Machine-learning estimates (not first-principles results):

Calculations on Ni2Mo3 in P4/mmm with ML-DFT (r2SCAN) yield a lead of parallel spins over the best other order of -1 meV per magnetic atom. Calculations on KCuI3 in P21/c with ML-r2SCAN+rVV10 shifted to the HSE06 gap yield a direct absorption at 589 nm of 23.4 per μm.